These calculated values have been blurred a little, so none is exact

Calculations on S atom at an interstitial site with charge +2 in TiO2 (anatase) with approximate HSE06 yield a migration barrier (in all three dimensions) of 0.83 eV.